Estimated by a model fitted to DFT

At the ML-estimated HSE06 hybrid DFT level, a carbon-on-nitrogen substitution neighboring a vanadium interstitial in β-silicon nitride in P6_3/m, No. 176 shows an E_bind (positive = bound) for (C_{N}-vanadium_{i}) (q = +1) from C_{N} (q = -1) + vanadium_{i} (q = +2) of 2.36 eV.